Values estimated by a neural network for possibly hypothetical materials:

ML-r2SCAN+U predicts that CaMnO4Sn (space group Pnma) has a shear modulus of 45 GPa. ML-DFT-r2SCAN gives N2Nb5 (space group P21/m) a shear modulus of 99 GPa. ML-r2SCAN+rVV10 predicts that Br10CoSc6 (space group P-1) has a shear modulus of 17 GPa. ML-DFT-r2SCAN gives Fe3N4Sb (space group I-42m) a shear modulus of 41 GPa. ML-DFT-r2SCAN gives Bi8CoNi7Y8 (space group F-43m) a shear modulus of 50 GPa. ML-r2SCAN+rVV10 gives AsB5Ni12 (space group Immm) a shear modulus of 90 GPa. ML-DFT-r2SCAN gives Cr2CuFe6Te6 (space group P-1) a shear modulus of 22 GPa. ML-DFT-r2SCAN predicts that YZr4C4N (space group I4/mmm) has a shear modulus of 167 GPa. ML-DFT-r2SCAN gives Co9N9Ti3W10 (space group Cc) a shear modulus of 162 GPa. ML-DFT-r2SCAN gives Au4CuW (space group P-6m2) a shear modulus of 43 GPa. ML-DFT-r2SCAN predicts that V6CrMn2 (space group C2/m) has a shear modulus of 72 GPa. ML-r2SCAN+rVV10 predicts that Al3Cu10S8Se5Tl3 (space group R3m) has a shear modulus of 22 GPa.